Machine-learning estimates, not calculations

1. alpha-quartz SiO2 (P3221), B on Si's site next to interstitial O: estimated HSE06 binding energy (positive if they attract) (B_Si(-1) + O_i(0) → B_Si–O_i(-1)) 0.64 eV
2. alpha-gallium mononitride, Ga-site Si complexed with Be in an interstitial position: ML-predicted HSE06 binding energy (positive if they attract) (between neutral defects) -0.2 eV
3. 4H-carborundum (P6₃mc, #186), C-site Sn complexed with Si-site Zn: estimated HSE06 (remark: shallow levels aren't counted) transition level above valence band (-1/-2) 2.33 eV
4. sinoite (disilicon dinitride oxide), O-on-N antisite complexed with N-site Te: estimated HSE06 binding energy (positive if they attract) (O_N(-1) + Te_N(-1) → O_N–Te_N(-2)) 1 eV
5. monoclinic hafnium(IV) oxide, O vacancy complexed with vanadium in an interstitial position: ML-estimated HSE06 (remark: shallow levels aren't counted) transition level above valence band (+1/0) 4.11 eV
6. germanium-I, In on a lattice site complexed with Cl in an interstitial position: ML-HSE06 binding energy (positive if they attract) (Fermi level at mid-gap) 0.59 eV
7. cubic boron nitride, N-site As complexed with B-site Ge: surrogate HSE06 binding energy (positive if they attract) (As_N(+1) + Ge_B(+1) → As_N–Ge_B(+2)) -0.91 eV
8. monoclinic ZrO2 (P21/c), Cl on O's site next to Zn on Zr's site: ML-predicted HSE06 binding energy (positive if they attract) (Cl_O(+1) + Zn_Zr(0) → Cl_O–Zn_Zr(+1)) 1.74 eV
9. cubic Sc2O3 (Ia-3), Fe on Sc's site next to N on O's site: surrogate HSE06 (remark: shallow levels aren't counted) transition level above valence band (0/-1) 2.44 eV
10. beta-gallium sesquioxide (C2/m, #12), Ga-site Ag complexed with Ga-site Si: estimated HSE06 (remark: shallow levels aren't counted) transition level above valence band (+1/0) 1.18 eV
11. 2H-tungsten(IV) selenide, W-site Hf complexed with a W vacancy: surrogate HSE06 (remark: shallow levels aren't counted) transition level above valence band (0/-1) 0.19 eV
12. nickel monosilicide (NiSi) (Pnma, #62), Mn–vacancy pair moving on the Si sublattice, orthorhombic: ML-r2SCAN migration barrier 1.74 eV
13. zincblende gallium monoarsenide, Ga-site Cu complexed with Ga-site Y: ML-predicted HSE06 binding energy (positive if they attract) (between neutral defects) 0.14 eV
14. cubic yttrium sesquioxide (Ia3̄, #206), Cu in an interstitial position complexed with Li in an interstitial position: ML-HSE06 binding energy (positive if they attract) (Fermi level at mid-gap) -0.09 eV
15. diamond cubic elemental silicon, Se on a lattice site complexed with Co in an interstitial position: ML-predicted HSE06 binding energy (positive if they attract) (Se_Si(+1) + Co_i(+1) → Se_Si–Co_i(+2)) -0.22 eV
16. calcium difluoride (CaF₂) (Fm3̄m, #225), Sb–vacancy pair moving on the Ca sublattice, fluorite-type, q = +1: ML-estimated r2SCAN migration barrier 2.64 eV
17. gallium(III) antimonide (GaSb) (F4̄3m, #216), Caᵢ migration, zinc-blende, q = +2: surrogate r2SCAN migration barrier 1.28 eV
18. cadmium(II) telluride (CdTe) (F4̄3m, #216), interstitial vanadium diffusion, zinc-blende, q = 0: ML-estimated HSE06 migration barrier 0.8 eV
19. indium gallium zinc oxide (InGaZnO₄) (P2/m, #10), Zn-site Al complexed with Zn-site Y, ordered alloy structure: ML-HSE06 binding energy (positive if they attract) (Fermi level at the valence band's top) -0.25 eV
20. SiGe (F-43m), Cr migration by the interstitial mechanism, ordered zinc-blende, charge +2: ML-predicted r2SCAN migration barrier 0.81 eV
21. zinc telluride (ZnTe) (F4̄3m, #216), Sᵢ migration, zinc-blende, q = +2: ML-predicted r2SCAN migration barrier 0.74 eV
22. lanthanum aluminium oxide (LaAlO₃) (R3̄c, #167), Brᵢ migration, rhombohedral, q = +3: surrogate HSE06 migration barrier 2.26 eV
23. rutile TiO2 (P42/mnm), P on O's site next to a vacancy of O: ML-estimated HSE06 (remark: shallow levels aren't counted) transition level above valence band (+1/-1) 3.26 eV
24. zinc-blende ZnSe (F-43m), Be on Zn's site next to Ge on Zn's site: ML-HSE06 binding energy (positive if they attract) (between neutral defects) 0.19 eV
25. corundum (aluminum(III) oxide), O-site Si complexed with Li in an interstitial position: surrogate HSE06 (remark: shallow levels aren't counted) transition level above valence band (0/-1) 4.68 eV
26. aluminium nitride (AlN) (P6₃mc, #186), Li–vacancy pair moving on the Al sublattice, wurtzite, q = -5: ML-r2SCAN migration barrier 2.15 eV
27. 2H-tungsten(IV) sulfide, W-site Be complexed with W-site Sc: ML-estimated HSE06 binding energy (positive if they attract) (Fermi level at the valence band's top) 0.91 eV
28. HfZrO4 (Pc), Mg on Zr's site next to Si on O's site, an ordered alloy: ML-HSE06 (remark: shallow levels aren't counted) transition level above valence band (0/-2) 3.58 eV
29. zinc-blende InP (F-43m), B on In's site next to interstitial C: surrogate HSE06 binding energy (positive if they attract) (B_In(0) + C_i(+2) → B_In–C_i(+2)) 1.31 eV
30. tetragonal rutile tin(IV) oxide, Sn-site Zr complexed with N in an interstitial position: ML-estimated HSE06 binding energy (positive if they attract) (Fermi level at mid-gap) 0.52 eV
31. zinc-blende GaP (F-43m), Se on P's site next to Zn on Ga's site: surrogate HSE06 binding energy (positive if they attract) (Se_P(+1) + Zn_Ga(-1) → Se_P–Zn_Ga(0)) 0.59 eV
32. cubic BAs (F-43m), N on As's site next to a vacancy of B: ML-HSE06 (remark: shallow levels aren't counted) transition level above valence band (-2/-3) 1.64 eV